Output of a DFT surrogate for materials that may not exist (not calculations).

BaTaIn2Sn (space group I4mm) was studied in ML-DFT (r2SCAN), where its luminous transmittance of a 10 nm thick film equals 24 %. TiP₂Se (space group Pm) was studied in ML-r2SCAN+rVV10, where its luminous transmittance of a 10 nm thick film equals 27 %. Within ML-DFT (r2SCAN), ZnNi₁₀Nb₅Si₄ (space group P4/m) is found to have a luminous transmittance of a 10 nm thick film of 18 %. Al₂Y₉Ba (space group Cmmm) was studied in ML-DFT (r2SCAN), where its luminous transmittance of a 10 nm thick film equals 30 %.